Surrogate-model predictions

P6_3/mmc Ti3Al(0001) deposited on P6_3/mmc Cd(0001) was studied in ML-r2SCAN+rVV10, where its work of interfacial separation equals 2.55 J/m².
Pm-3m SmRh(111) deposited on P4/mmm TiAlN2(110) [rock salt (100)] was studied in ML-r2SCAN+rVV10, where its work of interfacial separation equals 2.23 J/m².
Within ML-r2SCAN+rVV10, P4mm BaTiO3(100) deposited on I4/mmm Cs2HgO2(001) is found to have a work of interfacial separation of 0.42 J/m².
Within ML-r2SCAN+rVV10, Pm-3n W(100) on Pnma SrNbO3(010) is found to have a work of interfacial separation of 3.14 J/m².
Within ML-r2SCAN+rVV10, Pm-3m NbO(110) deposited on I4_1/amd BaCu2O2(001) (remark: this method failed a lab check: work of separation) is found to have a work of interfacial separation of 1.63 J/m².
P6_3/mcm Y5Si3(0001) deposited on R-3c GaF3(0001) was studied in ML-r2SCAN+rVV10 (remark: this method failed a lab check: work of separation), where its work of interfacial separation equals 3.48 J/m².
Within ML-r2SCAN+rVV10, P6_3/mmc Ta2AlC(0001) deposited on F-43m AlAs(111)B (remark: this method failed a lab check: work of separation) is found to have a work of interfacial separation of 3.46 J/m².
Within ML-r2SCAN+rVV10, I4/mcm RbN3(101) deposited on Pnma BaCu2Se2(001) is found to have a work of interfacial separation of 0.68 J/m².
P4/nmm PbBrF(001) on P4/nmm AgLaOS(001) was studied in ML-r2SCAN+rVV10, where its work of interfacial separation equals 0.51 J/m².
Within ML-r2SCAN+rVV10, Pnma TiSi(110) deposited on P-31m CdAs2O6(10-10) (remark: this method failed a lab check: work of separation) is found to have a work of interfacial separation of 3.3 J/m².
Within ML-r2SCAN+rVV10, P6/mmm ThNi2(0001) deposited on Fm-3m Au(110) is found to have a work of interfacial separation of 3.32 J/m².
I4_1/amd Sn(101) deposited on Fm-3m YN(100) was studied in ML-r2SCAN+rVV10 (remark: this method failed a lab check: work of separation), where its work of interfacial separation equals 1.07 J/m².
Within ML-r2SCAN+rVV10, Pm-3n V3Sb(110) deposited on R-3 Mo3Te4(11-20) is found to have a work of interfacial separation of 2.97 J/m².
Within ML-r2SCAN+rVV10, P6222 TaGe2(10-10) on P-4m2 AlInAs2(112) [zincblende (110)] (remark: this method failed a lab check: work of separation) is found to have a work of interfacial separation of 1.46 J/m².
Pm-3m TiIr3(100) on P42/ncm AuI(001) was studied in ML-r2SCAN+rVV10 (remark: this method failed a lab check: work of separation), where its work of interfacial separation equals 1.34 J/m².
Within ML-r2SCAN+rVV10, P-42_1c Pd4S(100) deposited on Cc Cu2SiS3(010) (remark: this method failed a lab check: work of separation) is found to have a work of interfacial separation of 2.02 J/m².
Within ML-r2SCAN+rVV10, Pnma PtSi(100) deposited on Im-3m Fe(100) is found to have a work of interfacial separation of 3.96 J/m².
Within ML-r2SCAN+rVV10, P6_3/mmc Er(10-10) deposited on Fm-3m ThN(100) is found to have a work of interfacial separation of 2.29 J/m².
Within ML-r2SCAN+rVV10, Ag(001) on top of CaWO4(112) (remark: this method failed a lab check: a work of adhesion's change between two substrates) is found to have a work of separation (WoS) of 0.62 J/m².
I4/mcm CuAl2(101) deposited on Pm-3m Pd3Sn(100) was studied in ML-r2SCAN+rVV10, where its work of interfacial separation equals 3.86 J/m².
Within ML-r2SCAN+rVV10, P6_3/mmc CuS(0001) deposited on Fm-3m NbN(100) is found to have a work of interfacial separation of 1.77 J/m².
Im-3m Li(110) on Fd-3m CoCr2O4(110) was studied in ML-r2SCAN+rVV10 (remark: this method failed a lab check: work of separation), where its work of interfacial separation equals 3.09 J/m².
Within ML-r2SCAN+rVV10, Cmcm YGe3(010) deposited on Fm-3m ScSb(100) is found to have a work of interfacial separation of 1.46 J/m².
Pm-3m YZn(100) deposited on P6_3/mmc TiSe(10-10) was studied in ML-r2SCAN+rVV10, where its work of interfacial separation equals 2.18 J/m².
Fd-3m LaRh2(111) deposited on P3_221 SiO2(10-10) was studied in ML-r2SCAN+rVV10 (remark: this method failed a lab check: work of separation), where its work of interfacial separation equals 3.03 J/m².
Within ML-r2SCAN+rVV10, C2/c V2Se9(110) on Immm K2PtS2(011) is found to have a work of interfacial separation of 0.37 J/m².
Pm-3m RuAl(110) deposited on P-42_1m AgYTe2(101) was studied in ML-r2SCAN+rVV10 (remark: this method failed a lab check: work of separation), where its work of interfacial separation equals 1.83 J/m².
I4/mcm Mo5Ge3(101) on R-3 ZnSnF6(01-12) was studied in ML-r2SCAN+rVV10 (remark: this method failed a lab check: work of separation), where its work of interfacial separation equals 1.09 J/m².
Pm-3m ThRh3(100) deposited on Pm-3m SrZrO3(100) was studied in ML-r2SCAN+rVV10 (remark: this method failed a lab check: work of separation), where its work of interfacial separation equals 2.16 J/m².
Fm-3m Pt(111) deposited on Ia-3 In2O3(100) was studied in ML-r2SCAN+rVV10 (remark: this method failed a lab check: work of separation), where its work of interfacial separation equals 1.66 J/m².
P6_3/mmc Re(10-11) deposited on Fd-3m LaRh2(111) was studied in ML-r2SCAN+rVV10, where its work of interfacial separation equals 3.58 J/m².
Within ML-r2SCAN+rVV10, I-42d MgGeAs2(100) deposited on Pnnm InS(101) is found to have a work of interfacial separation of 0.83 J/m².